Surrogate-model predictions

Crystal & Functional & Remark & Work of separation (WoS) [J/m²] \\
\hline
BaMoO$_{3}$(110) [Pm-3m]/TaIrTe$_{4}$(001) [Pmn2$_{1}$] junction & ML-estimated r²SCAN+rVV10 & - & 0.42 \\
NiB(010) [Cmcm]/Mo$_{2}$N(101) [I4$_{1}$/amd] junction & ML-estimated r²SCAN+rVV10 & - & 3.91 \\
Ba$_{3}$P$_{4}$(010) [Fdd2]/KH(110) [Fm-3m] junction & ML-estimated r²SCAN+rVV10 & - & 0.56 \\
MgI$_{2}$(0001) [P-3m1]/HfO$_{2}$(100) [Pca2$_{1}$] junction & ML-estimated r²SCAN+rVV10 & - & 0.3 \\
Ru$_{2}$B$_{3}$(10-12) [P6$_{3}$/mmc]/MnO$_{2}$(100) [P4$_{2}$/mnm] junction & ML-estimated r²SCAN+rVV10 & this method failed a lab check: work of separation & 2.71 \\
LaMg$_{2}$(100) [Fd-3m]/Pd$_{3}$Sn(100) [Pm-3m] junction & ML-estimated r²SCAN+rVV10 & - & 3.37 \\
TiSi$_{2}$(010) [Cmcm]/ScB$_{2}$(11-20) [P6/mmm] junction & ML-estimated r²SCAN+rVV10 & - & 3.35 \\
Fd-3m LaRh2(100) on I-4 Cu2ZnSnS4(100) & ML-estimated r²SCAN+rVV10 & this method failed a lab check: work of separation & 2.85 \\
MoP(10-10) [P-6m2]/MoSi$_{2}$(110) [I4/mmm] junction & ML-estimated r²SCAN+rVV10 & - & 2.34 \\
TlInS$_{2}$(0001) [P6$_{3}$/mmc]/MgTe(10-10) [P6$_{3}$mc] junction & ML-estimated r²SCAN+rVV10 & - & 0.24 \\
NbAs(001) [I4$_{1}$md]/BaTiF$_{6}$(10-10) [R-3m] junction & ML-estimated r²SCAN+rVV10 & this method failed a lab check: work of separation & 0.88 \\
Ba$_{2}$ZrS$_{4}$(110) [I4/mmm]/InSe(0001) [P6$_{3}$/mmc] junction & ML-estimated r²SCAN+rVV10 & - & 0.23 \\
ErMg(111) [Pm-3m]/In(101) [I4/mmm] junction & ML-estimated r²SCAN+rVV10 & - & 2.37 \\
P6/mmm ThNi2(10-10) on Pm-3m BaMoO3(110) & ML-estimated r²SCAN+rVV10 & - & 2.32 \\
Pd(111) [Fm-3m]/CaF$_{2}$(110) [Fm-3m] junction & ML-estimated r²SCAN+rVV10 & this method failed a lab check: work of separation & 0.58 \\
Pt$_{5}$Se$_{4}$(001) [P2$_{1}$/c]/NiSi$_{2}$(110) [Fm-3m] junction & ML-estimated r²SCAN+rVV10 & - & 1.62 \\